melt-quenched amorphous magnesium-silicon-selenium-sulfur (8 at.% Mg, 33 at.% Si, 42 at.% Se and 17 at.% S) was studied in ML-r²SCAN with HSE06's shift (remark: a learned potential made the glass; this method failed a lab check), where its estimated Tauc gap equals 2.69 eV.
SmPtC (samarium platinum carbide) (Pnma, No. 62) was studied in ML-r²SCAN (remark: 4f levels left out), where its estimated band gap equals 0.00 eV.
Within an ML model of a dielectric-dependent hybrid with spin–orbit coupling, the interface of KSbO3 with SrZr0.25Sn0.75O3 on a (001) Sr0.5Pb0.5Hf0.75Ge0.25O3 substrate (remark: this method failed a lab check) is found to have an electron barrier from the first layer into the second of 3.81 eV.
The (101) surface of intermetallic Ce3TmTh5In5 (P4/mmm, No. 123) was studied in an ML model of the study of adsorption in HSE06 (starting from r²SCAN's structures), where its adsorption energy of H by HSE06 equals -0.99 eV.
The (001) surface of MgAgZnAl2 (I4mm) was studied in ML-RPBE, where its adsorption energy of H by RPBE equals 0.10 eV.
A phosphorus dopant on a nitrogen site (P_{N}) in Li8FeReN6 (lithium iron rhenium nitride) (I4_1md, No. 109) (growth conditions most conducive to defect formation) was studied in ML-r²SCAN+rVV10 with HSE06 band edges (remark: further charges may be stable), where its formation energy with Fermi level in mid gap equals 2.27 eV.
Within ML-r²SCAN+rVV10, the 1L GeS/RuO2(110) interface is found to have a unrelaxed work of separation of 2.06 J/m².
Within ML-r²SCAN with HSE06 band edges, a chlorine dopant on an oxygen site (Cl_{O}) in Sr3As2O8 (R-3m, No. 166) (remark: further charges may be stable) is found to have a transition level above valence band (+1/0) of 3.85 eV.
Ta2Mo2O3 (tantalum molybdenum oxide) (P2_1/c, No. 14) was studied in ML-r²SCAN, where its formation energy equals -1.74 eV/atom.
Within ML-r²SCAN+rVV10, the (013) surface of YAgS2 (yttrium silver sulfide) (Pnma, No. 62) is found to have a surface energy of 0.73 J/m2.
Within ML-r²SCAN, intermetallic CoNi3 (R-3m, No. 166) is found to have an estimated band gap of 0.00 eV.
The (001) surface of Nd6MgMn2P9 (neodymium magnesium manganese phosphide) (Cm, No. 8) was studied in ML-r²SCAN, where its surface energy equals 0.90 J/m2.